Output of a DFT surrogate for materials that may not exist:

Q: What does ML-r2SCAN+rVV10 give for CsRb3Ca3ZnO6 (I4/mmm)?
A: The predicted bandgap energy is 2.65 eV.

Q: What does an ML model of a learned potential give for melt-quenched amorphous Ge0.56Se0.44?
A: The volumetric mass density is 4.69 g cm⁻³.